Compound, Space group, Case, Functional, Result
ZnSnN2, Pna21, -, ML-r2SCAN, "lattice contribution to the thermal conductivity at 300 K (directional average, single isotope per element, r2SCAN + BTE) 53 W m-1 K-1"
Cu5SiAsS7, Pmn21, -, ML-r2SCAN, "lattice contribution to the thermal conductivity at 300 K (directional average, single isotope per element, r2SCAN + BTE) 3.9 W m-1 K-1"
AgMg2GaTe4, I-42m, -, ML-r2SCAN, "lattice contribution to the thermal conductivity at 300 K (directional average, single isotope per element, r2SCAN + BTE) 2.93 W m-1 K-1"
NaSiC2N7, P21212, at 300 K, ML-r2SCAN, lattice thermal conductivity without isotope scattering 1.88 W m-1 K-1
HfZrO4, C2/m, at 300 kelvin, ML-r2SCAN+U, lattice thermal conductivity without isotope scattering 10.1 W m-1 K-1
LiAg2PO4, I-4, at 300 K, ML-r2SCAN, lattice thermal conductivity without isotope scattering 1.09 W m-1 K-1
Al4As3P, F-43m, -, ML-r2SCAN+rVV10, "lattice contribution to the thermal conductivity at 300 K (directional average, single isotope per element, r2SCAN + BTE) 68 W m-1 K-1"
Na4Si2S5, I212121, temperature: 300, ML-r2SCAN+rVV10, "lattice contribution to the thermal conductivity at 300 K (directional average, single isotope per element, r2SCAN + BTE) 1.17 W m-1 K-1"
Mg2CdZn2Te5, I-4m2, at 300 kelvin, ML-r2SCAN, lattice thermal conductivity without isotope scattering 6.0 W m-1 K-1
C9H4BrNS3, C2/c, -, ML-r2SCAN, "lattice contribution to the thermal conductivity at 300 K (directional average, single isotope per element, r2SCAN + BTE) 1.42 W m-1 K-1"
KIn4AgAs2S4, I-4m2, -, ML-r2SCAN, "lattice contribution to the thermal conductivity at 300 K (directional average, single isotope per element, r2SCAN + BTE) 1.07 W m-1 K-1"
BaLaInS4, P21/m, -, ML-r2SCAN, "lattice contribution to the thermal conductivity at 300 K (directional average, single isotope per element, r2SCAN + BTE) 0.87 W m-1 K-1"
KAuBr4, P21/c, at 300 kelvin, ML-r2SCAN+rVV10, lattice thermal conductivity without isotope scattering 0.39 W m-1 K-1
Cd2AuGaTe4, I-42m, -, ML-r2SCAN+rVV10, "lattice contribution to the thermal conductivity at 300 K (directional average, single isotope per element, r2SCAN + BTE) 0.57 W m-1 K-1"
Tl2HfS3, P21/m, at 300 K, ML-r2SCAN+rVV10, lattice thermal conductivity without isotope scattering 0.99 W m-1 K-1
C6H5BrN2, P21/c, temperature: 300, ML-r2SCAN+rVV10, "lattice contribution to the thermal conductivity at 300 K (directional average, single isotope per element, r2SCAN + BTE) 1.36 W m-1 K-1"
Cs2Cd2Te3, C2/c, at 300 kelvin, ML-r2SCAN+rVV10, lattice thermal conductivity without isotope scattering 0.39 W m-1 K-1
Cs2ZnPb, Cmcm, temperature: 300, ML-r2SCAN, "lattice contribution to the thermal conductivity at 300 K (directional average, single isotope per element, r2SCAN + BTE) 0.41 W m-1 K-1"
Sr2ZnCoO2S2, P3m1, at 300 kelvin, ML-r2SCAN, lattice thermal conductivity without isotope scattering 6.5 W m-1 K-1
Ga4CO4, Cmc21, temperature: 300, ML-r2SCAN, "lattice contribution to the thermal conductivity at 300 K (directional average, single isotope per element, r2SCAN + BTE) 29.1 W m-1 K-1"
SrCdSiS4, I-4, temperature: 300, ML-r2SCAN+rVV10, "lattice contribution to the thermal conductivity at 300 K (directional average, single isotope per element, r2SCAN + BTE) 0.83 W m-1 K-1"
BaPbCr2O5, P4/nmm, at 300 kelvin, ML-r2SCAN+U, lattice thermal conductivity without isotope scattering 4.0 W m-1 K-1
K3TlTeSe3, C2/c, at 300 kelvin, ML-r2SCAN+rVV10, lattice thermal conductivity without isotope scattering 0.48 W m-1 K-1
CrNbF6, P-1, at 300 kelvin, ML-r2SCAN+U, lattice thermal conductivity without isotope scattering 2.85 W m-1 K-1